Surrogate-model predictions

baddeleyite-type HfO2, Al-on-Hf substitution paired with Ni at an interstitial site by estimated HSE06 (remark: shallow levels aren't counted) -> E(2+/1+) - E_VBM 1.54 eV
wurtzite AlN, Re-on-Al substitution paired with a Si-on-Al substitution by ML-HSE06 (remark: shallow levels aren't counted) -> E(3+/2+) - E_VBM 1.6 eV
wurtzite GaN (space group P6_3mc), Ga-site vacancy paired with a Ga-site vacancy by ML-estimated HSE06 (remark: shallow levels aren't counted) -> E(1+/0) - E_VBM 0.5 eV
alpha-Al2O3 (space group R-3c), Ga on Al's site next to interstitial Cr by surrogate HSE06 (remark: shallow levels aren't counted) -> E(1+/0) - E_VBM 5.15 eV